These calculated values have been blurred a little, so none is exact.

The approximate HSE06 prediction for the ε(1+/2+) − Ev of a hafnium–zinc defect pair (Hf_{Al}–Zn_{Al}) in sapphire (Al2O3) is about -0.30 eV.
The approximate r²SCAN number for the upper-bound estimate of the three-dimensional migration energy barrier of P migration by the interstitial mechanism in BeO (P63mc, wurtzite, charge +5) (remark: In r2SCAN another form that isn't compact lies up to 0.1 eV below the one that the barrier counts from) is 3.6 eV.
[approximate r²SCAN] The association energy (positive means attraction) for Ag_{Zn}[0] + V_{O}[2+] -> (Ag_{Zn}-V_{O})[2+] for a silver–vacancy defect pair (Ag_{Zn}–V_{O}) in wurtzite ZnO (P6_3mc) is 0.81 eV.
[approximate HSE06] The association energy (positive means attraction) for Fermi level at the conduction band minimum for Ti on Hf's site next to interstitial H in HfZrO4 (Pc, an ordered alloy) is 0.10 eV.
What does approximate HSE06 give for the association energy (positive means attraction) for Fermi level in the middle of the gap of an oxygen–scandium defect pair (O_{N}–Sc_{Ga}) in alpha-GaN? about 0.4 eV.
Density functional theory with approximate r²SCAN+rVV10 puts the work of separation for the Ti-terminated Mn5Si3-structured Ti5Si3(0001)–Na(110) interface at about 1.7 J/m^2.
Result for Ge/Si0.625Ge0.375 on Ge(001), approximate HSE06+SOC level, valence-band offset (Ge minus Si0.625Ge0.375): about 0.18 eV.
